AgAlMg2O4 (space group I-42m, No. 121)
functional: ML-r2SCAN
average LTC at 300 K excluding isotope scattering, from r2SCAN Boltzmann transport calculations: 7.3 W/mK

sodium lutetium fluoride (space group I4_1/a, No. 88)
functional: ML-r2SCAN
average LTC at 300 K excluding isotope scattering, from r2SCAN Boltzmann transport calculations: 2.22 W/mK

double perovskite GdNbO6Sr2, at a temperature of 300 K
functional: ML-r2SCAN
lattice contribution to thermal conductivity in the isotopically pure limit: 2.50 W/mK

AgCaGa2KO7Zn2 (space group P-1, No. 2), temperature: 300
functional: ML-r2SCAN
average LTC at 300 K excluding isotope scattering, from r2SCAN Boltzmann transport calculations: 2.45 W/mK

As4Th3 (space group I-43d, No. 220), at a temperature of 300 K
functional: ML-r2SCAN
lattice contribution to thermal conductivity in the isotopically pure limit: 3.6 W/mK

GaLiMg2S4 (space group Pc, No. 7), temperature: 300
functional: ML-r2SCAN
average LTC at 300 K excluding isotope scattering, from r2SCAN Boltzmann transport calculations: 11.3 W/mK

CsCu3S2 (space group P-3m1), at 300 K
functional: ML-r2SCAN+rVV10
lattice contribution to thermal conductivity in the isotopically pure limit: 1.39 W/mK

Al3ClO14Pb2Rb4Si3 (space group P-1, No. 2), at a temperature of 300 K
functional: ML-r2SCAN
lattice contribution to thermal conductivity in the isotopically pure limit: 1.03 W/mK

Cu3Ga4LaO12 (space group Im-3, No. 204), at a temperature of 300 K
functional: ML-r2SCAN+U
lattice contribution to thermal conductivity in the isotopically pure limit: 14.8 W/mK

BBr2KO3Zn2 (space group R32, No. 155)
functional: ML-r2SCAN
average LTC at 300 K excluding isotope scattering, from r2SCAN Boltzmann transport calculations: 0.95 W/mK

SSi8 (space group C2, No. 5)
functional: ML-r2SCAN+rVV10
average LTC at 300 K excluding isotope scattering, from r2SCAN Boltzmann transport calculations: 27.3 W/mK

CoMnNaRbSe3 (space group P-1, No. 2), at a temperature of 300 K
functional: ML-r2SCAN+rVV10
lattice contribution to thermal conductivity in the isotopically pure limit: 0.84 W/mK

Ba3Ge2MgO8 (space group P312, No. 149), at a temperature of 300 K
functional: ML-r2SCAN
lattice contribution to thermal conductivity in the isotopically pure limit: 1.94 W/mK

Cs3Bi2F9 (space group P-42m), at 300 K
functional: ML-r2SCAN
lattice contribution to thermal conductivity in the isotopically pure limit: 0.51 W/mK

AlFe2Rh3S8 (space group R3m), at 300 K
functional: ML-r2SCAN
lattice contribution to thermal conductivity in the isotopically pure limit: 9.2 W/mK

InNa2O12P3Ti (space group Cc, No. 9)
functional: ML-r2SCAN
average LTC at 300 K excluding isotope scattering, from r2SCAN Boltzmann transport calculations: 1.22 W/mK

BiO24Y15 (space group C2, No. 5), at a temperature of 300 K
functional: ML-r2SCAN
lattice contribution to thermal conductivity in the isotopically pure limit: 5.4 W/mK

Ga4Ge3O12 (space group C2/m, No. 12), temperature: 300
functional: ML-r2SCAN
average LTC at 300 K excluding isotope scattering, from r2SCAN Boltzmann transport calculations: 15.3 W/mK

Be2(BO3)F (space group R-3c), at 300 K
functional: ML-r2SCAN
lattice contribution to thermal conductivity in the isotopically pure limit: 13.0 W/mK

KLaO2 (space group Fddd), at 300 K
functional: ML-r2SCAN
lattice contribution to thermal conductivity in the isotopically pure limit: 3.5 W/mK

ZnHg8B3P5Se8 (space group C2/c), temperature: 300
functional: ML-r2SCAN
average LTC at 300 K excluding isotope scattering, from r2SCAN Boltzmann transport calculations: 0.46 W/mK

ordered CdSe0.5S0.5 (space group R3m, No. 160), at a temperature of 300 K
functional: ML-r2SCAN
lattice contribution to thermal conductivity in the isotopically pure limit: 7.3 W/mK

K2NaSe4Te2Y3 (space group P2_1/m, No. 11), temperature: 300
functional: ML-r2SCAN
average LTC at 300 K excluding isotope scattering, from r2SCAN Boltzmann transport calculations: 2.00 W/mK

Ba2In2S4Se (space group P-3m1, No. 164)
functional: ML-r2SCAN+rVV10
average LTC at 300 K excluding isotope scattering, from r2SCAN Boltzmann transport calculations: 2.73 W/mK